Surrogate-model predictions

ErMg(110) deposited on calcium tungstate (001)
functional: ML-predicted r²SCAN+rVV10
remark: this method failed a lab check: work of separation
ideal work of separation (W_sep): 1.51 J m-2

tantalum nitride (10-10) [P-6m2] deposited on hafnium disilicide (021)
functional: ML-predicted r²SCAN+rVV10
ideal work of separation (W_sep): 1.85 J m-2

Ir4Si5(10-1) deposited on cubic carbon(110)
functional: ML-predicted r²SCAN+rVV10
remark: this method failed a lab check: work of separation
ideal work of separation (W_sep): 3.73 J m-2

Ti2InN(0001) deposited on MgPd(110)
functional: ML-predicted r²SCAN+rVV10
ideal work of separation (W_sep): 3.39 J m-2

thallium hexachloroplatinate (111) deposited on cubic carbon(111)
functional: ML-predicted r²SCAN+rVV10
ideal work of separation (W_sep): 0.33 J m-2

Zr3Te(100) deposited on gallium phosphide (110)
functional: ML-predicted r²SCAN+rVV10
remark: this method failed a lab check: work of separation
ideal work of separation (W_sep): 2.33 J m-2

Cmc21 Al4CO4(110) on Fm-3m Be2C(111)
functional: ML-predicted r²SCAN+rVV10
ideal work of separation (W_sep): 1.37 J m-2

Fd-3m YRh2(100) on P63/mcm Ti5Si3(0001)
functional: ML-predicted r²SCAN+rVV10
ideal work of separation (W_sep): 4.37 J m-2

P63/mmc RhTe(10-10) on I4/mcm Ir3Si(110)
functional: ML-predicted r²SCAN+rVV10
ideal work of separation (W_sep): 2.59 J m-2

V3Sn(100) deposited on niobium-germanium(110)
functional: ML-predicted r²SCAN+rVV10
ideal work of separation (W_sep): 4.33 J m-2

dicobalt silicide (101) deposited on Nb5B6(010)
functional: ML-predicted r²SCAN+rVV10
ideal work of separation (W_sep): 5.18 J m-2

CoGa(111) deposited on potassium hexachloroplatinate (111)
functional: ML-predicted r²SCAN+rVV10
remark: this method failed a lab check: work of separation
ideal work of separation (W_sep): 1.4 J m-2

I4/m Ti5Se4(100) on P-3m1 SnSe2(0001)
functional: ML-predicted r²SCAN+rVV10
remark: this method failed a lab check: work of separation
ideal work of separation (W_sep): 0.47 J m-2

LaPt2(110) deposited on sodium yttrium sulfide (10-14)
functional: ML-predicted r²SCAN+rVV10
remark: this method failed a lab check: work of separation
ideal work of separation (W_sep): 1.36 J m-2

MgPd(110) deposited on niobium tetratelluride (100)
functional: ML-predicted r²SCAN+rVV10
ideal work of separation (W_sep): 1.18 J m-2

zinc diarsenide (100) deposited on Lu2WO6(001)
functional: ML-predicted r²SCAN+rVV10
ideal work of separation (W_sep): 0.57 J m-2

R-3m NaScO2(10-14) on Pa-3 MgSe2(110)
functional: ML-predicted r²SCAN+rVV10
ideal work of separation (W_sep): 0.67 J m-2

iridium trifluoride (10-14) deposited on silver cobalt oxide (0001)
functional: ML-predicted r²SCAN+rVV10
ideal work of separation (W_sep): 1.95 J m-2

tantalum(110) deposited on LaRu2(100)
functional: ML-predicted r²SCAN+rVV10
ideal work of separation (W_sep): 4.24 J m-2

Fd-3m YIr2(111) on P63/mmc WS2(0001)
functional: ML-predicted r²SCAN+rVV10
remark: this method failed a lab check: work of separation
ideal work of separation (W_sep): 1.64 J m-2

niobium arsenide (103) deposited on dihafnium silicide (101)
functional: ML-predicted r²SCAN+rVV10
ideal work of separation (W_sep): 2.59 J m-2

Pt2Ge3(100) deposited on aluminum(111)
functional: ML-predicted r²SCAN+rVV10
ideal work of separation (W_sep): 2.66 J m-2

P63/mmc Tc(10-11) on P63/mmc Ho(0001)
functional: ML-predicted r²SCAN+rVV10
ideal work of separation (W_sep): 4.04 J m-2

scandium niobate (010) deposited on magnesium orthosilicate (010)
functional: ML-predicted r²SCAN+rVV10
ideal work of separation (W_sep): 1.8 J m-2

dimolybdenum nitride (100) deposited on MgAg(110)
functional: ML-predicted r²SCAN+rVV10
ideal work of separation (W_sep): 2.26 J m-2

Pnma Ir3Si4(100) on Pm-3m SrMnO3(100)
functional: ML-predicted r²SCAN+rVV10
remark: this method failed a lab check: work of separation
ideal work of separation (W_sep): 3.06 J m-2

calcium(001) on top of lithium gallate (010)
functional: ML-predicted r²SCAN+rVV10
remark: this method failed a lab check: a work of adhesion's change between two substrates
separation work: 2.1 J m-2

Pnma NdRhO3(100) on F-43m AlP(110)
functional: ML-predicted r²SCAN+rVV10
ideal work of separation (W_sep): 2.44 J m-2

trinickel phosphide (110) deposited on titanium aluminide (110)
functional: ML-predicted r²SCAN+rVV10
ideal work of separation (W_sep): 3.46 J m-2

copper(111) deposited on Ag2GeS3(010)
functional: ML-predicted r²SCAN+rVV10
remark: this method failed a lab check: work of separation
ideal work of separation (W_sep): 1.47 J m-2

nickel(100) deposited on BaAgSb(0001)
functional: ML-predicted r²SCAN+rVV10
remark: this method failed a lab check: work of separation
ideal work of separation (W_sep): 0.88 J m-2

platinum(II) sulfide (101) deposited on monoclinic HZO(001) [ferroelectric hafnia (100)]
functional: ML-predicted r²SCAN+rVV10
ideal work of separation (W_sep): 1.1 J m-2